Estimates, from a fitted model

For each compound: ML-estimated Debye temperature [K]; ML-estimated formation energy [eV atom⁻¹]; ML-estimated polycrystalline bulk modulus [gigapascals]; ML-estimated total thermal conductivity [W/m·K]; ML-estimated modulus of rigidity [gigapascals]
TaGePt: 253 -0.51 207 5.6 56
Ba₀.₁K₀.₉SbO₃: 397 -1.94 82 3.2 42.0
SrPt4Bi12: 136 -0.28 74 6.0 17.5
ZrNiSi (space group F-43m): 513 -0.93 171 9 99
CoBi: 244 0.10 107 16 54
HfPS: 375 -1.41 129 6.2 76
Dy₄Zn₆Si₃Se₁₂S₆: 256 -1.25 50 1.0 26.1
Sr₂CuTe₀.₉₁W₀.₀₉O₆: 392 -2.19 128 2.7 54
Ca₃Ir₄Sn₄: 215 -0.61 114 3.4 37.8
Ni₀.₁Rh₀.₉ (space group Fm3̄m, cubic): 443 0.00 250 80 130
CeScP2: 375 -1.70 93 3.2 53
Yb₀.₆Lu₀.₄AgMg (space group Pnma, orthorhombic): 197 -0.29 51 32 19.0
Ho₂V₃S₉: 297 -1.44 70 1.6 30.5
ZrBi₃: 154 -0.35 57 10 21.9
Sr₂.₁Mg₀.₉N₂: 345 -0.75 69 2.6 34.4
Cs₁₆YbPrPb₂O₁₅: 153 -1.75 30.5 0.52 11.2
YBiRh: 218 -0.82 103 7.5 41.0
BaNiGe₃: 313 -0.51 74 27 43.7
Ce₂Re₃Ge₅: 268 -0.50 139 2.7 63
PrNi₀.₀₄Co₁.₇₄Sb₂: 272 -0.61 77 9 45.2
La₀.₉₅Nd₀.₀₅Li₀.₉₇S₂: 311 -2.12 55 1.5 30.7
CaSn(PO₄)₂: 489 -2.65 72 3.7 47.0
GdSi₂Ru₃: 393 -0.72 178 15 93
CeSeSb: 236 -1.61 71 4.9 36.8